Surrogate-model predictions

According to surrogate r²SCAN+rVV10, ScAl₃(100) (Pm3̄m) on top of Ca₄As₂O(001) (I4/mmm) (remark: this method failed a lab check: work of separation) has a work of separation of 0.9 J/m².